A fitted model's guesses for materials that may not exist (not first-principles results).

BBeNZr2 (0001) (P63/mmc); ML-DFT-r2SCAN; energy of adsorption of H2O (r²SCAN meta-GGA): -1.4 eV
AgFeTi2 (P4/mmm); ML-DFT-r2SCAN; ΔHf: -0.1 eV atom⁻¹
TiSi2O5 (P-1); ML-PBEsol+U; high-frequency dielectric constant ε∞: 3.6
CdS (10-10) (P3221), from the bulk band edges; ML-DFT-HSE06; ionization potential: 6.6 eV